Predictions of a model fitted to DFT for possibly hypothetical materials (not calculations).

At the ML-r2SCAN meta-GGA level, Lu2CrNiWO10 (space group I-4m2) shows a formation energy per atom of -2.58 eV/atom.